Surrogate-model predictions for possibly hypothetical materials (not first-principles results).

When Ag8Cd3Sn4NbTe8Se8 [Cm] is calculated with ML-r²SCAN+rVV10, the net magnetic moment μ is 0.023 μB/atom. We ran ML-r²SCAN+rVV10 on B18F2H16N4Pd [P-1, #2] and found that its energy spacing of the two uppermost valence bands is 0.072 eV.